Estimates, from a fitted model

# ML-estimated forbidden gap [electron-volts]
orthorhombic Ni$_2$SiO$_{3.3}$S$_{0.7}$ (Pnma, orthorhombic): 3.34
monoclinic CdPb$_2$O$_2$Br$_2$ (C2/m, monoclinic): 2.87
Fe0.01Ni0.99Br2: 2.86
Y$_{1.13}$Se$_{1.2}$S$_{0.8}$: 1.51
LaZn$_3$Cr$_4$O$_{12}$: 1.72
In3SbO7: 3.37
Al$_2$ZnSe$_{3.6}$S$_{0.4}$: 3.44
Cs2TaAgSe4: 2.29
CeSe₀.₀₈S₀.₉₂F: 2.06
Eu$_5$Tm$_2$Sb$_2$O$_5$: 0.80
Ba$_3$Sb$_2$: 0.81
KNa$_{0.1}$ZrCu$_{0.9}$Se$_3$: 0.98
Na6Sn3As4S16: 2.07
NaAl$_3$P$_2$S$_{10}$: 3.43
Nb$_2$CuO$_{10}$F: 2.25
Ba$_4$Ca$_2$SiW$_2$O$_{14}$: 3.63
Au$_{0.2}$Ru$_{1.8}$C$_{19}$O$_9$F$_{10}$: 2.32
K2Hg3Si2S8: 2.87
V3P2O9: 1.09
CaO3Se (C2): 4.93
Cs$_{0.97}$K$_{0.03}$SnI$_2$Br: 1.39
Au$_{0.25}$Li$_{0.75}$AgIn$_2$GeS$_6$: 2.40
AsRhS: 1.32
CdZrO3: 4.31
Cd$_2$RuVO$_6$: 1.38
Ca3Si0.71Ge0.29O (Imma): 0.83
YCd$_2$B$_5$O$_{11}$: 4.98
GaAs$_{0.97}$O$_{0.03}$: 1.28
Ag$_5$I$_{0.92}$Cl$_{0.08}$O$_6$: 1.46
Sr$_3$Al$_2$As$_4$: 1.57
Er1.14Lu0.86CdS4: 2.56
B7GeTe5I: 1.92